## Ir contact to F-terminated diamond(110)
ML-r2SCAN with HSE06 band edges results
remark: this method failed a lab check
n-type Schottky barrier height: 1.63 eV

## ScSn2 contact to AlGaN2(0001)
ML-r2SCAN with HSE06 band edges results
remark: this method failed a lab check
n-type Schottky barrier height: 1.77 eV

## WP2 on SiGe(001)
ML-r2SCAN with HSE06 band edges results
remark: this method failed a lab check
n-type Schottky barrier height: 0.67 eV

## ScPd3 contact to GaN(0001)
ML-r2SCAN with HSE06 band edges results
remark: this method failed a lab check
n-type Schottky barrier height: 1.40 eV

## Mo2B contact to ZnO(10-10)
ML-r2SCAN with HSE06 band edges results
remark: this method failed a lab check
n-type Schottky barrier height: -0.04 eV

## ZrCr2 contact to SiGe(100)
ML-r2SCAN with HSE06 band edges results
remark: this method failed a lab check
n-type Schottky barrier height: 0.52 eV

## Nb3Ga contact to GaN(000-1)
ML-r2SCAN with HSE06 band edges results
remark: this method failed a lab check
n-type Schottky barrier height: 0.78 eV

## Y5Ge3 contact to Si(100)
ML-r2SCAN with HSE06 band edges results
remark: this method failed a lab check
n-type Schottky barrier height: 0.13 eV

## Mg2Er contact to GaAs(100)
ML-r2SCAN with HSE06 band edges results
remark: this method failed a lab check; 4f levels left out
n-type Schottky barrier height: 0.27 eV

## SrGe contact to β-Ga2O3(-201)
ML-r2SCAN with HSE06 band edges results
remark: this method failed a lab check
n-type Schottky barrier height: -0.29 eV

## NbZn3 contact to diamond(110)
ML-r2SCAN with HSE06 band edges results
remark: this method failed a lab check
n-type Schottky barrier height: 4.22 eV

## TaRu contact to CdS(10-10)
ML-r2SCAN with HSE06 band edges results
remark: this method failed a lab check
n-type Schottky barrier height: 0.12 eV

## LaSn3 on GaN(10-10)
ML-r2SCAN with HSE06 band edges results
remark: this method failed a lab check
n-type Schottky barrier height: 0.94 eV

## Zr3Ir contact to O-terminated diamond(111)
ML-r2SCAN with HSE06 band edges results
remark: this method failed a lab check
n-type Schottky barrier height: 3.82 eV

## TaN on SiGe(001)
ML-r2SCAN with HSE06 band edges results
remark: this method failed a lab check
n-type Schottky barrier height: 0.86 eV

## NbN contact to 3C-SiC(100)
ML-r2SCAN with HSE06 band edges results
remark: this method failed a lab check
n-type Schottky barrier height: 0.41 eV

## La2Ni3 contact to SiGe(110)
ML-r2SCAN with HSE06 band edges results
remark: this method failed a lab check
n-type Schottky barrier height: 0.70 eV

## HfNi2Si2 contact to AlN(000-1)
ML-r2SCAN with HSE06 band edges results
remark: this method failed a lab check
n-type Schottky barrier height: 2.14 eV

## Ti2N on AlN(000-1)
ML-r2SCAN with HSE06 band edges results
remark: this method failed a lab check
n-type Schottky barrier height: 2.04 eV

## YGa2 on AlGaN2(000-1)
ML-r2SCAN with HSE06 band edges results
remark: this method failed a lab check
n-type Schottky barrier height: 1.70 eV

## Au2Bi contact to Si(100)
ML-r2SCAN with HSE06 band edges results
remark: this method failed a lab check
n-type Schottky barrier height: 0.64 eV

## NbAl3 contact to O-terminated diamond(110)
ML-r2SCAN with HSE06 band edges results
remark: this method failed a lab check
n-type Schottky barrier height: 3.08 eV

## Mg2Y contact to F-terminated diamond(110)
ML-r2SCAN with HSE06 band edges results
remark: this method failed a lab check
n-type Schottky barrier height: 0.75 eV

## Mo2B contact to GaP(100)
ML-r2SCAN with HSE06 band edges results
remark: this method failed a lab check
n-type Schottky barrier height: 1.13 eV